Properties predicted by machine learning for materials that may not exist (not simulated directly)

ML-r²SCAN predicts that RhHfAl4 (Amm2) has an interband part of Im ε(ω) at a photon energy of 3 eV of 17.6.